Properties predicted by machine learning for possibly hypothetical materials (not first-principles results).

We ran ML-r²SCAN with HSE06's shift on Si–B–Al–O–N glass (27.5 at.% Si, 11.5 at.% B, 2 at.% Al, 26.6 at.% O and 32.5 at.% N) (remark: a learned potential made the glass; this method failed a lab check) and found that its predicted Tauc gap is 4.96 eV. When Ga₂AuP [Amm2, #38] is calculated with ML-r²SCAN, the bulk modulus is 83 GPa. When Al–B–O glass (29.2 at.% Al, 10.8 at.% B and 60 at.% O) is calculated with ML-r²SCAN (remark: a learned potential made the glass), the static dielectric constant is 7.16. We ran ML-r²SCAN on NdPd₃Si₂ [Imma, #74] (remark: 4f levels left out) and found that its predicted band gap is 0.00 eV.